| Compound | Symmetry | System | Functional | Remark | Result |
|---|---|---|---|---|---|
| CaGa2P2 | R-3m | - | ML-r2SCANh | without LO-TO splitting | ω_max(Γ) 341 1/cm |
| P dissolved in Pd at 800 K | - | - | ML-r2SCAN meta-GGA | - | GB segregation free energy -1.25 eV |
| KLaSe2 | R-3m | - | ML-G0W0 with spin-orbit coupling | - | estimated bandgap 3.63 eV |
| V (vanadium) | Pm3̄n | Al at infinite dilution | ML-r2SCAN meta-GGA | - | dissolution energy from the elemental solute -0.69 eV |
| SrDyZn₃SbTe₄ | P1̄ | - | ML-HSE06 hybrid DFT | - | ε_∞ 8.8 |
| Ca₂Pt₆AlCo | I4mm | - | ML-r2SCAN meta-GGA | - | bulk modulus B_0 144 GPa |
| Cr(110)/1L SnS contact | - | - | ML-r2SCAN+rVV10 | - | unrelaxed work of adhesion 4.24 J/m^2 |
| YGaH | Cmcm | - | ML-r2SCAN meta-GGA | - | ρ(300 K) 28.0 μΩ·cm |
| Cd dissolved in Mo at 800 K | - | - | ML-r2SCAN meta-GGA | - | GB segregation free energy -0.98 eV |
| BaS(100) with a Ru₇B₃(101̄0) overlayer, coincidence cell 2 | - | - | ML-r2SCAN+rVV10 with HSE06 band edges | this method failed a lab check | n-type barrier height 0.71 eV |
| NaAuS (311) | Fddd | from the bulk band edges | ML-HSE06 hybrid DFT | - | IP 5.49 eV |
| ThCu2P4H2O13 | P1 | - | ML-r2SCAN+rVV10 | - | estimated bandgap 1.60 eV |
| NiSi₂ contact to β-Ga₂O₃(001) | - | - | ML-r2SCAN with HSE06 band edges | this method failed a lab check | n-type barrier height 0.42 eV |
| AlAs (aluminum arsenide) | P6₃mc | Va_As defect, defect formation energy minimized over growth conditions | ML-r2SCAN+rVV10 with HSE06 band edges | further charges may be stable | E_form (E_F at midgap) 3.14 eV |
| Mg₃MnCo₄Ge₄Ru₄ | F4̄3m | - | ML-r2SCAN meta-GGA | - | bulk modulus B_0 170 GPa |
| Sc₃Mn₉Cu₃Bi₃Te₁₁ | P3̄ | - | ML-HSE06 hybrid DFT | - | estimated bandgap 0.73 eV |